Neural-network predictions (not simulated directly)

Within ML-HSE06 hybrid DFT, the point defect N_O in magnesium metagermanate (C2/c, no. 15) (remark: further charges may be stable) is found to have a (0/−) defect level above the top of the valence band of 2.14 eV.

Within ML-DD-RSH-CAM, the point defect Ni_Zn in ZnMg2Se2S (Cmc21, no. 36) (remark: further charges may be stable) is found to have a (0/−) defect level above the top of the valence band of 3.36 eV.